Rough figures, taken from calculations and perturbed at random.

Property: migration barrier (within the (0 0 1) plane); system: migration of the Au interstitial in hexagonal tungsten diselenide (P6$_3$/mmc, bulk 2H, q = +1) (remark: r2SCAN's barrier changed by -0.12 eV from the smaller supercell to the larger, so it may not be converged in the cell's size); approximate HSE06 value: 0.07 eV.
When migration of the Br interstitial in hexagonal gallium nitride (P6$_3$mc, wurtzite, q = -1) is treated with approximate HSE06, the migration barrier (in all three dimensions) is about 1.50 eV.
Applied to C migration by the interstitial mechanism in BAs (F-43m, zinc-blende, charge -2), approximate HSE06 gives the migration barrier (at least along [0 0 1]) as about 1.5 eV.
For a system consisting of F migration by the interstitial mechanism in InGaZnO4 (P2/m, ordered crystalline, charge -1), the approximate HSE06 migration barrier (along [0 1 0]) is about 1.5 eV.
If approximate r²SCAN is used for vacancy-assisted diffusion of substitutional vanadium on W sites in cubic tungsten (Im$\bar{3}$m, bcc), the resulting migration barrier (in all three dimensions) is about 2.0 eV.
Evaluating the migration barrier (along [1 2 -1]) for Ge migration by the interstitial mechanism in LaAlO3 (R-3c, rhombohedral, charge +4) with approximate HSE06 gives 1.09 eV.
For the migration barrier (in all three dimensions) for migration of the Hf interstitial in cubic carbon (Fd$\bar{3}$m, diamond-cubic, q = 0), the approximate r²SCAN value is about 3.79 eV.
Method: approximate HSE06; property: migration barrier (in all three dimensions); structure: vacancy-assisted diffusion of substitutional Zr on B sites in cubic boron nitride (F$\bar{4}$3m, zinc-blende, q = -2); value: about 5.43 eV.
Approximate r²SCAN migration barrier (within the (0 0 1) plane) for vacancy-assisted diffusion of substitutional Pd on Ta sites in hexagonal tantalum nitride (P$\bar{6}$m2, WC-type): about 2.70 eV.
At the approximate r²SCAN level, the migration barrier (along [0 0 1]) for migration of the vanadium interstitial in tetragonal hafnium silicate (I4$_1$/amd, zircon-type, q = +2, unpaired electrons: 3) is about 0.66 eV.
Within the approximate r²SCAN approximation, the migration barrier (along [0 1 0]) for vacancy-assisted diffusion of substitutional W on Ni sites in orthorhombic nickel monosilicide (Pnma, orthorhombic) takes the value 1.8 eV.
Evaluating the migration barrier (within the (0 0 1) plane) for vacancy-assisted diffusion of substitutional Y on La sites in trigonal lanthanum oxide (P$\bar{3}$m1, hexagonal, q = -3) with approximate r²SCAN gives about 1.66 eV.
The approximate r²SCAN functional places the migration barrier (along [0 0 1]) for vacancy-assisted diffusion of substitutional Hf on Ti sites in tetragonal titanium dioxide (P4$_2$/mnm, rutile, q = -4) at 1.85 eV.
Checked the approximate HSE06 migration barrier (in all three dimensions) for migration of the Li interstitial in cubic yttrium oxide (Ia$\bar{3}$, bixbyite, q = +1) and got 0.35 eV.
